Predictions of a model fitted to DFT for possibly hypothetical materials (not simulated directly).

| Compound | Functional | Remark | Result |
|---|---|---|---|
| Si0.75Ge0.25/Si0.1875Ge0.8125 grown on Si0.25Ge0.75(110) | ML-HSE06 + spin-orbit coupling | this method failed a lab check | Ec(Si0.1875Ge0.8125) - Ec(Si0.75Ge0.25) 0.32 eV |
| In0.6875Ga0.3125As/Al0.25Ga0.75As0.3125Sb0.6875 on InP(110) | ML-HSE06 + spin-orbit coupling | this method failed a lab check | Ec(Al0.25Ga0.75As0.3125Sb0.6875) - Ec(In0.6875Ga0.3125As) 0.86 eV |
| In0.3125Ga0.6875As/In0.3125Al0.6875P on GaAs(001) | ML-HSE06 + spin-orbit coupling | this method failed a lab check | Ec(In0.3125Al0.6875P) - Ec(In0.3125Ga0.6875As) 0.29 eV |
| Ge/In0.4375Al0.4375Ga0.125As0.3125P0.6875 grown on GaAs(110) | ML-HSE06 + spin-orbit coupling | this method failed a lab check | Ec(In0.4375Al0.4375Ga0.125As0.3125P0.6875) - Ec(Ge) 0.19 eV |
| In0.8125Al0.1875As/In0.1875Ga0.8125P grown on Si(001) | ML-HSE06 + spin-orbit coupling | this method failed a lab check | Ec(In0.1875Ga0.8125P) - Ec(In0.8125Al0.1875As) 0.52 eV |
| Al0.125Ga0.875Sb/Zn0.8125Cd0.1875Te on In0.25Al0.75Sb(001) | ML-HSE06 + spin-orbit coupling | this method failed a lab check | Ec(Zn0.8125Cd0.1875Te) - Ec(Al0.125Ga0.875Sb) 0.51 eV |
| In0.125Al0.8125Ga0.0625As0.4375P0.5625/GaP grown on AlAs0.5P0.5(001) | ML-HSE06 + spin-orbit coupling | this method failed a lab check | Ec(GaP) - Ec(In0.125Al0.8125Ga0.0625As0.4375P0.5625) 0.13 eV |
| ZnO/In0.1875Ga0.8125N grown on GaN(10−10) | ML-HSE06 + spin-orbit coupling | this method failed a lab check | Ec(In0.1875Ga0.8125N) - Ec(ZnO) -0.14 eV |
| In0.125Al0.375Ga0.5N/Al0.25Ga0.75N grown on AlN(10−10) | ML-HSE06 + spin-orbit coupling | this method failed a lab check | Ec(Al0.25Ga0.75N) - Ec(In0.125Al0.375Ga0.5N) 0.29 eV |
| ZnS0.6875Te0.3125/AlAs0.5P0.5 grown on GaAs(001) | ML-HSE06 + spin-orbit coupling | this method failed a lab check | Ec(AlAs0.5P0.5) - Ec(ZnS0.6875Te0.3125) -0.16 eV |
| In0.5625Ga0.4375As0.0625P0.9375/Al0.5625Ga0.4375As0.375Sb0.625 grown on InP(001) | ML-HSE06 + spin-orbit coupling | this method failed a lab check | Ec(Al0.5625Ga0.4375As0.375Sb0.625) - Ec(In0.5625Ga0.4375As0.0625P0.9375) 0.62 eV |
| In0.5Ga0.5Sb/InSb on InSb(001) | ML-HSE06 + spin-orbit coupling | this method failed a lab check | Ec(InSb) - Ec(In0.5Ga0.5Sb) 0.10 eV |
| In0.75Al0.25As/Cd0.875Mg0.125S0.8125Te0.1875 on GaAs0.3125Sb0.6875(001) | ML-HSE06 + spin-orbit coupling | this method failed a lab check | Ec(Cd0.875Mg0.125S0.8125Te0.1875) - Ec(In0.75Al0.25As) 0.06 eV |
| InN/Al0.3125Ga0.6875N grown on GaN(0001) | ML-HSE06 + spin-orbit coupling | this method failed a lab check | Ec(Al0.3125Ga0.6875N) - Ec(InN) 1.64 eV |
| InAs0.625P0.375/In0.1875Al0.8125As0.5Sb0.5 grown on GaAs(001) | ML-HSE06 + spin-orbit coupling | this method failed a lab check | Ec(In0.1875Al0.8125As0.5Sb0.5) - Ec(InAs0.625P0.375) 0.54 eV |
| Si0.25Ge0.75/AlAs0.4375P0.5625 on AlAs(110) | ML-HSE06 + spin-orbit coupling | this method failed a lab check | Ec(AlAs0.4375P0.5625) - Ec(Si0.25Ge0.75) -0.12 eV |